Rough figures, taken from calculations and perturbed at random

B on Ga's site next to Ca on Ga's site in wurtzite GaN (P63mc) was studied in approximate hybrid DFT (HSE06), where its binding energy (positive if they attract) (B_Ga(0) + Ca_Ga(0) → B_Ga–Ca_Ga(0)) equals 1.08 eV.

Within approximate hybrid DFT (HSE06), a defect pair of an As atom occupying a Si lattice site and a S atom occupying a C lattice site in 4H-SiC (P63mc) is found to have a transition level below conduction band (+2/+1) of 1.48 eV.

A defect pair of a substitutional Ga dopant and a substitutional N dopant in diamond cubic Si was studied in approximate hybrid DFT (HSE06), where its binding energy (positive if they attract) (Ga_Si(-1) + N_Si(+1) → Ga_Si–N_Si(0)) equals 1.55 eV.

Within approximate hybrid DFT (HSE06), a defect pair of an As atom occupying a Si lattice site and a B atom occupying a Si lattice site in low quartz (SiO2) is found to have a binding energy (positive if they attract) (As_Si(+1) + B_Si(-1) → As_Si–B_Si(0)) of 1.54 eV.

Within approximate hybrid DFT (HSE06), Lu on Hf's site next to Si on Hf's site in monoclinic HfO2 (P21/c) is found to have a binding energy (positive if they attract) (Fermi level at mid-gap) of 0.1 eV.

An aluminum–nitrogen divacancy in wurtzite AlN (P63mc) was studied in approximate hybrid DFT (HSE06) (remark: v_Al can rearrange into a lower defect), where its binding energy (positive if they attract) (v_Al(+1) + v_N(+1) → v_Al–v_N(+2)) equals 2.78 eV.

A defect pair of a Mg atom occupying a Zr lattice site and a Sc atom occupying a Zr lattice site in monoclinic ZrO2 was studied in approximate hybrid DFT (HSE06) (remark: the host may rearrange around Mg_Zr–Sc_Zr(0); the host may rearrange around Mg_Zr(+1)), where its binding energy (positive if they attract) (Mg_Zr(+1) + Sc_Zr(-1) → Mg_Zr–Sc_Zr(0)) equals 0.6 eV.

Within approximate hybrid DFT (HSE06), a defect pair of a Be atom occupying a B lattice site and a C atom occupying a N lattice site in zinc-blende BN is found to have a binding energy (positive if they attract) (Fermi level at mid-gap) of -1.5 eV.

Within approximate hybrid DFT (HSE06), F on O's site next to Hf on Al's site in θ-Al2O3 (C2/m) is found to have a binding energy (positive if they attract) (Fermi level at mid-gap) of -1.19 eV.

A defect pair of a C atom occupying an O lattice site and a H interstitial in monoclinic Ga2O3 was studied in approximate hybrid DFT (HSE06) (remark: C_O–H_i(+5) may not be converged; the host may rearrange around C_O–H_i(+5)), where its binding energy (positive if they attract) (C_O(+4) + H_i(+1) → C_O–H_i(+5)) equals -1.12 eV.

A defect pair of a F atom occupying an O lattice site and a F atom occupying an O lattice site in InGaZnO4 (P2/m) (long-range-ordered alloy) was studied in approximate hybrid DFT (HSE06), where its binding energy (positive if they attract) (between neutral defects) equals 0.24 eV.

Diffusion of interstitial Ag in zinc-blende GaAs (singly positive) was studied in approximate DFT (r2SCAN), where its migration barrier (in all three dimensions) equals 0.2 eV.

A defect pair of a F atom occupying an O lattice site and a F atom occupying an O lattice site in sinoite (Si2N2O) was studied in approximate hybrid DFT (HSE06), where its binding energy (positive if they attract) (F_O(+1) + F_O(+1) → F_O–F_O(+2)) equals -0.54 eV.

Within approximate hybrid DFT (HSE06), a defect pair of a W atom occupying a Hf lattice site and a H interstitial in HfZrO4 (Pc) (long-range-ordered alloy) is found to have a binding energy (positive if they attract) (W_Hf(+1) + H_i(-1) → W_Hf–H_i(0)) of 0.65 eV.

Within approximate DFT (r2SCAN), diffusion of interstitial Ti in wurtzite BeO (net charge +4) (remark: In r2SCAN another form that isn't compact lies up to 0.1 eV below the one that the barrier counts from) is found to have a migration barrier (within the (0 0 1) plane) of 2.35 eV.